Estimates for ideal, clean interfaces

{"formula": "trigonal Ni2In3(0001)/pyrite-type PdAs2(111) stack", "xc": "estimated r²SCAN+rVV10", "work of separation W_sep [J m-2]": 2.22}
{"formula": "WC-type MoP(10-11)/cubic Yb(110) stack", "xc": "estimated r²SCAN+rVV10", "work of separation W_sep [J m-2]": 2.39}